# Approximate values from a learned model for real and hypothetical materials

Calculations on Mo5Ga3C (P6_3/mcm, No. 193) with ML-r²SCAN yield a Young modulus of 280 GPa.

With ML-r²SCAN, we obtain for Rb2Ga2Sb2O7 (P-3m1, No. 164) a Young modulus of 56 GPa.